Rough figures, taken from calculations and perturbed at random.

Approximate HSE E_bind for neutral pair from neutral constituents (positive means attraction) for B on Si's site next to C on O's site in α-quartz SiO2 (P3221): 3.58 eV.
What does approximate r²SCAN give for the rigid work of separation of a crystalline Al3Mo/a-HfSiO4 stack (remark: a learned potential made the glass)? 1.02 J m-2.
Approximate HSE E_bind for Fermi energy at the conduction band edge (positive means attraction) for the Sr–Ti complex (SrZr–TiZr) in monoclinic ZrO2: -0.41 eV.
Within approximate r2SCAN+rVV10 with HSE06 band edges, the valence-band offset (CoAl2O4 minus RbTmO2) for Fd-3m CoAl2O4(111) on R-3m RbTmO2(0001) (remark: 4f levels left out) comes to -1.74 eV.
Our approximate HSE estimate of the metastable transition level (3−/4−) below Ec for the N–Si complex (NO–SiHf) in HfO2 (Pca2_1) (remark: some electrons of N_O–Si_Hf(-3) may be the host's own) is about 0.1 eV.
For N on O's site next to Ti on Zr's site in monoclinic ZrO2 (P21/c), the E_bind for neutral pair from neutral constituents (positive means attraction) expected from approximate HSE is about -0.03 eV.
The valence-band offset (In0.125Al0.1875Ga0.6875N minus GaN) that approximate HSE06 with spin–orbit coupling assigns to In0.125Al0.1875Ga0.6875N/GaN, (0001) orientation, at the in-plane lattice constant of GaN (remark: this method failed a lab check: barrier for holes) is -0.10 eV.
